Surrogate-model predictions

{"formula": "Al2O3", "sg": "C2/m", "case": "migration of interstitial ruthenium, θ-phase, charge 0", "xc": "ML-estimated HSE06", "migration barrier [eV]": 0.63}
{"formula": "SiC", "sg": "F-43m", "case": "Ba_C with a neighbouring V_C with charge -4, 3C", "xc": "ML-estimated HSE06", "kinetic barrier to long-range diffusion [eV]": 5.07}
{"formula": "LaAlO3", "case": "Ni(i) in the 0 charge state, rhombohedral", "xc": "ML-estimated HSE06", "diffusion barrier [eV]": 1.18}
{"formula": "ZnSe", "sg": "F-43m", "case": "Cu migration by the interstitial mechanism, zinc-blende, charge +2", "xc": "surrogate r2SCAN", "hopping barrier for long-range diffusion [eV]": 0.42}
{"formula": "Ge", "case": "interstitial Mn atom [+1], diamond-cubic", "xc": "ML-estimated r2SCAN", "migration enthalpy [eV]": 0.38}